crystal, space group, system, method, remark, result
Fe₂Rh₂H(110) slab, Cmce, -, ML-r²SCAN, -, work function 4.50 eV
"Ir₃Ni/a-Al₂O₃ interface, with 2 O/nm² at the interface", -, -, ML-r²SCAN, a learned potential made the glass; this method failed a lab check, effective work function 5.26 eV
largely disordered PtLa/a-HfO₂ interface, -, -, ML-r²SCAN, a learned potential made the glass, unrelaxed work of separation 3.27 J/m²
InCe₂Se₄(0001) slab, R3̄m, -, ML-RPBE, -, adsorption energy of COOH by RPBE 0.27 eV
CdSe₂O₅, P2₁/c, at 300 K, ML-r2SCAN+rVV10, -, isotopically pure lattice thermal conductivity 1.30 W/(m K)
film of TlInSe₂(100) on Ba₂BiSbO₆(101̄4), -, -, ML-r2SCAN+rVV10 with HSE06 band edges, -, valence offset (film less substrate) 0.59 eV
Nd₁₄Co₂P₇N(001) slab, P4̄2m, -, ML-r2SCAN+rVV10, -, work function 2.78 eV
InAlAs₂(110) with a Nb₃Ir overlayer, -, -, ML-r²SCAN, -, interface energy 1.00 J/m²